1. rhombohedral V2Ca2BaO8 (R-3), (10-11) face, from the bulk band edges: ML-r2SCAN meta-GGA ionization potential (IP) 5.85 eV
2. monoclinic SeP (C2/m), (20-1) face, from the bulk band edges: ML-r2SCAN+rVV10 ionization potential (IP) 5.24 eV
3. rhombohedral CaGeO3 (R-3), (21-31) face, from the bulk band edges: ML-r2SCAN+U ionization potential (IP) 6.91 eV
4. rhombohedral Sr3P2O8 (R-3m), (0001) face, from the bulk band edges: ML-r2SCAN meta-GGA ionization potential (IP) 4.62 eV